Predictions of a model fitted to DFT for known or invented materials (not calculations).

Calculations on NaAuO2 in #31 with ML-r²SCAN with spin–orbit coupling yield a valence-band linear Rashba/Dresselhaus spin-splitting coefficient of 0.1772 eV Å.
Calculations on KAg2BiCl6 in #148 with ML-r²SCAN with spin–orbit coupling yield a valence-band linear Rashba/Dresselhaus spin-splitting coefficient of 0.0000 eV Å.
Calculations on Mg2Pt3O8 in #12 with ML-r²SCAN with spin–orbit coupling yield a valence-band linear Rashba/Dresselhaus spin-splitting coefficient of 0.0000 eV Å.
With ML-r²SCAN with spin–orbit coupling, we obtain for AgScGeS4 in #36 a valence-band linear Rashba/Dresselhaus spin-splitting coefficient of 0.0837 eV Å.
With ML-r²SCAN with spin–orbit coupling, we obtain for KAgCSeS2 in #4 a valence-band linear Rashba/Dresselhaus spin-splitting coefficient of 0.1175 eV Å.
With ML-r²SCAN with spin–orbit coupling, we obtain for Ba2OSe in P4/nmm a valence-band linear Rashba/Dresselhaus spin-splitting coefficient of 0.0000 eV Å.
With ML-r²SCAN with spin–orbit coupling, we obtain for Fr2SiP2 in #72 a valence-band linear Rashba/Dresselhaus spin-splitting coefficient of 0.0000 eV Å.
With ML-r²SCAN with spin–orbit coupling, we obtain for Cs3Fe2I9 in #194 a valence-band linear Rashba/Dresselhaus spin-splitting coefficient of 0.0000 eV Å.